Machine-learning estimates, not calculations

At the ML-r2SCAN+rVV10 level, hexagonal AuSn(10-10) on top of hexagonal Hf(0001) shows a work of separation of 3 J/m².
According to ML-r2SCAN+rVV10, L10 NbIr(100) on top of tetragonal ThOS(001) (remark: this method failed a lab check: work of separation) has a work of separation of 2.3 J/m².
At the ML-r2SCAN+rVV10 level, cubic ScAl3(100) on top of orthorhombic KAuO2(010) (remark: this method failed a lab check: work of separation) shows a work of separation of 0.3 J/m².
At the ML-r2SCAN+rVV10 level, orthorhombic Nb2B3(010) on top of hexagonal InN(10-10) (remark: this method failed a lab check: work of separation) shows a work of separation of 3.2 J/m².
According to ML-r2SCAN+rVV10, pyrite-type CuS2(110) on top of half-Heusler LiZnN(110) (remark: this method failed a lab check: work of separation) has a work of separation of 1.1 J/m².
According to ML-r2SCAN+rVV10, P63/mmc NiAs(10-10) on Pbcn Rh2O3(100) (remark: this method failed a lab check: work of separation) has a work of separation of 1.9 J/m².
At the ML-r2SCAN+rVV10 level, trigonal Ge2Sb2Te5(0001) on top of hexagonal GaS(0001) shows a work of separation of 0.2 J/m².
According to ML-r2SCAN+rVV10, cubic FeNi3(100) on top of cubic TiCoSb(110) (remark: this method failed a lab check: work of separation) has a work of separation of 3.6 J/m².
According to ML-r2SCAN+rVV10, trigonal Ti6O(0001) on top of hexagonal Nb5N6(0001) has a work of separation of 4.7 J/m².
At the ML-r2SCAN+rVV10 level, cubic Ti2C(111) on top of cubic GaN(111)A (remark: this method failed a lab check: work of separation) shows a work of separation of 5.6 J/m².
At the ML-r2SCAN+rVV10 level, orthorhombic CaAg(111) on top of TiSi2(111) (Fddd) shows a work of separation of 1.8 J/m².
At the ML-r2SCAN+rVV10 level, Ibam V6Si5(010) on Pnnm CuSe2(010) shows a work of separation of 2.9 J/m².
At the ML-r2SCAN+rVV10 level, orthorhombic ScAlO3(100) on top of SiO2(100) (I-42d) shows a work of separation of 3.3 J/m².
According to ML-r2SCAN+rVV10, orthorhombic Hf3AlN(021) on top of cubic TiRu(100) has a work of separation of 5.4 J/m².
According to ML-r2SCAN+rVV10, orthorhombic SrCO3(001) on top of zinc-blende BeTe(110) has a work of separation of 0.3 J/m².
According to ML-r2SCAN+rVV10, C2/c LaNbO4(110) on P-3m1 CaZn2P2(0001) has a work of separation of 0.8 J/m².